Surrogate-model predictions

Crystal & Functional & Remark & Work of separation [J m⁻²] \\
\hline
Fm$\bar{3}$m PbF$_2$(110) on a R$\bar{3}$m CuRhO$_2$(01$\bar{1}$2) substrate & ML-predicted r2SCAN+rVV10 & - & 0.98 \\
Pnma Pd$_3$B(001) on a Pnma Ir$_2$Si(001) substrate & ML-predicted r2SCAN+rVV10 & - & 3.8 \\
P6/mmm ScB$_2$(0001) on an I4$_1$/a CaZnF$_4$(101) substrate & ML-predicted r2SCAN+rVV10 & this method failed a lab check: work of separation & 2.95 \\
P6$_3$/mcm Zr$_5$Al$_3$C(10$\bar{1}$0) on a Fm$\bar{3}$m HoTe(100) substrate & ML-predicted r2SCAN+rVV10 & - & 1.57 \\
R-3m B13C2(01-12) on C2/m Ni3Sn4(100) & ML-predicted r2SCAN+rVV10 & - & 3.63 \\
P6$_3$/mmc Sm(0001) on a Pnma IrGe(001) substrate & ML-predicted r2SCAN+rVV10 & - & 3.7 \\
P6$_3$/mmc Ru(10$\bar{1}$0) on a Cmc2$_1$ Ag$_5$SbS$_4$(010) substrate & ML-predicted r2SCAN+rVV10 & this method failed a lab check: work of separation & 2.76 \\
Im-3m Nb(110) on I41/amd Mo2N(100) & ML-predicted r2SCAN+rVV10 & - & 4.35 \\
Pm$\bar{3}$m HoHg(100) on a Fm$\bar{3}$m CaO(100) substrate & ML-predicted r2SCAN+rVV10 & this method failed a lab check: work of separation & 1.15 \\
P6/mmm NbAu$_2$(10$\bar{1}$1) on a C2/m TaAs$_2$(20$\bar{1}$) substrate & ML-predicted r2SCAN+rVV10 & - & 2.48 \\
P4/mcc NbTe$_4$(100) on a P2/c ZnWO$_4$(010) substrate & ML-predicted r2SCAN+rVV10 & this method failed a lab check: work of separation & 0.36 \\
P6$_3$/mmc Tl(10$\bar{1}$1) on an I4$_1$/amd MoB(001) substrate & ML-predicted r2SCAN+rVV10 & - & 1.66 \\